Approximate values from a learned model for known or invented materials (not calculations).

[ML-r²SCAN+U+rVV10] Ba2ReF8 [C2/m]: effective hole mass = 29.3 m₀
[ML-r2SCAN] K3CrF6 [Imma]: effective hole mass = 44 m₀
[ML-r²SCAN+U+rVV10] NiC4O4·6H2O [P21/c]: effective hole mass = 6.2 m₀
[ML-r2SCAN] Cu3VSe4 [Fmm2]: effective hole mass = 0.78 m₀
[ML-r2SCAN] Li2PuF6 [Pnnm]: effective hole mass = 28.6 m₀
[ML-r²SCAN+U+rVV10] PaTcI6 [P-31m]: effective hole mass = 8.8 m₀
[ML-r2SCAN] Ca3MgSi2O8 [C2/c]: effective hole mass = 5.0 m₀
[ML-r²SCAN+rVV10] TlScGeCl6 [P312]: effective hole mass = 2.77 m₀